In place of calculations or measurements, all entries below give a machine-learned model's estimate of what the named method would yield. Some random noise has been added.

Note on bulk 2H-WSe2 containing an extra Al atom between lattice sites and interstitial C as nearest neighbours: pair stabilization energy (energy saved by combining two neutral defects into a neutral complex) with ML-estimated HSE06 is 1.9 eV.
The short answer is that the ML-estimated r2SCAN interfacial dopant segregation energy for Sc at an interstitial site placed at the Sc3Si5-on-Si(001) interface (remark: an idealized interface) is about -1.3 eV.
For Li at a site normally held by Ge paired with one Pt atom in place of a host Si atom at nearest-neighbour distance in SiGe (F-43m) (remark: all defects neutral), the pairwise binding energy expected from ML-estimated HSE06 is 2.5 eV.
ML-estimated HSE06 predicts the interstitial binding energy (relative to the existing neutral cluster and a distant neutral interstitial, positive if bound) for S at an interstitial site attached to a cluster of one Mg substituted next to a vacancy in Si (Fd-3m) to be 4.49 eV.
